This document contains no calculations or measurements, only machine-learned estimates of what each named method would give. Some random noise has been added.

Turning to a single Au atom replacing Ge and B occupying one Ge site side by side in Ge (Fd-3m), the estimated HSE06 binding energy (cost of moving the two defects far apart, all species neutral) amounts to 0.2 eV.
[estimated HSE06] The pair stabilization energy (energy saved by combining two neutral defects into a neutral complex) for the 1NN complex of Bi at a site normally held by N with the C_N substitutional defect in BN (P63/mmc) is 1.55 eV.
With the estimated r2SCAN+rVV10 functional, the relaxed work of separation (impurity left on the energetically preferred surface) for an interface holding 0.62 ML of Cl between Pd(001) and IrO2(110) (rutile structure) (remark: this method has passed no lab check, and failed one on pairs that react) works out to 1.3 J/m².
At the estimated r2SCAN level, the minimum segregation energy (interface minus semiconductor interior, at the most favourable site) for the Hf5Ge3/Si(110) heterointerface hosting Sb substituting for Si (remark: an idealized interface) is -1.2 eV.
Result for CuAu(101) in contact with rock salt-type TaC(001) across an interface containing a sheet density of 5.0e14 C atoms per cm² (remark: not checked against measurements), estimated r2SCAN level, impurity-modified work of separation: about 1.3 J/m².
With the estimated r2SCAN+rVV10 functional, the relaxed work of separation for the Re(0001)-on-MgO(110) (rock salt structure) interface carrying C at an areal density of 3.4 nm^-2 (remark: this method failed a lab check: a work of adhesion's change between two substrates) works out to about 1.7 J/m2.
For the binding energy (separated minus paired, all defects neutral) of the first-neighbour pair formed by the Ga_Si substitutional defect and an interstitial Sc atom in SiGe, estimated HSE06 yields 1.76 eV.
We consider Sb at a site normally held by Ge in the interfacial region of Co/Ge(110) (remark: an idealized interface), for which the estimated r2SCAN bulk-to-interface segregation energy is -1.6 eV.
This section concerns interstitial Nb placed at the CuTe-on-Si(110) interface (remark: an idealized interface), whose bulk-to-interface transfer energy (dopant energy at the best interface site minus that in the semiconductor) in estimated r2SCAN is -2.56 eV.
In the case of silicon containing an extra Ti atom between lattice sites attached to a vacancy with one In on neighbouring lattice sites, the interstitial detachment energy (cost of moving the added interstitial far from the cluster, all species neutral) from estimated HSE06 is about 2.1 eV.
Note that the estimated HSE06 binding energy (cost of moving the two defects far apart, all species neutral) for one Hf atom in place of a host Ge atom and Pd occupying one Si site on neighbouring sites in SiGe, ordered as zinc blende (the real alloy is random) is 1.6 eV.
Note that the estimated HSE06 defect-pair binding energy (all species neutral, positive for attraction) for Ag occupying one Ge site paired with Al at an interstitial site at nearest-neighbour distance in SiGe, ordered as zinc blende (the real alloy is random) is 2.9 eV.
The energy of segregation (dopant at the optimal interface site minus dopant in the semiconductor) that estimated r2SCAN assigns to the Li_i defect placed at the Ir2Si-on-Ge(001) interface (remark: an idealized interface) is about -0.93 eV.
Next is a single Al atom replacing Ge at the plane of contact between TiAl and Ge(111) (remark: an idealized interface), where estimated r2SCAN puts the minimum segregation energy (interface minus semiconductor interior, at the most favourable site) at -0.95 eV.
The value we adopt for the estimated r2SCAN work of separation (relaxed, with the impurity staying on whichever surface gives the lower energy) of TiN(001)/MgO(110) (rock salt structure) with 2.7e14 H atoms per square centimetre between film and substrate (remark: not checked against measurements) is 1.1 J/m2.
With estimated HSE06, the neutral complex binding energy for the first-neighbour pair formed by Pd at an interstitial site and Br at a site normally held by O in quartz-type GeO2 is 0.5 eV.
What does estimated r2SCAN give for the work of separation after relaxation of a film of CuAu(101) on Co2Si-type Ni2Si(210) with 1.1e15 C atoms per square centimetre at the interface (remark: not checked against measurements)? 0.8 J/m².
